Values estimated by a neural network for known or invented materials (not first-principles results)

## CsSr₂₄Nb₂BO₃₄ [#15]
ML-r2SCAN results
κ_min: 1.0 W m⁻¹ K⁻¹

## MgI₂(0001) (P-3m1)/MoO₂(100) (P2₁/c), lattice match 2
ML-r²SCAN+rVV10 results
d_min (film–substrate): 3.2 angstrom